Estimated by a model fitted to DFT

a Li₃NbO₄(100) (I-43m)/SiSe₂(010) (Ibam) stack was studied in ML-r²SCAN+rVV10, where its W_sep equals 0.28 J m⁻².